# Properties predicted by machine learning for known or invented materials (not simulated directly)

Compound; Space group; Case; Theory; Surface energy [J/m2]
TlCd3Se8; R-3; (2-1-13) surface; ML-r2SCAN+rVV10; 0.44
Zr3GeC(100) surface; Cmcm; -; ML-r2SCAN; 2.23
BiCu3Ni4O12(110) surface; Im-3; -; ML-r2SCAN; 1.31
Hf10Cd2Sn3RuRh6(0001) surface; R-3m; -; ML-r2SCAN; 1.19
Sc5Ru3(001) surface; P4/mmm; -; ML-r2SCAN; 0.86
Cu6Ni5(112) surface; Cm; -; ML-r2SCAN; 1.83
SrRu3In2; P6/mmm; (21-32) surface; ML-r2SCAN; 1.24
AlSb (aluminum antimonide); P63mc; (11-20) facet; ML-r2SCAN; 0.57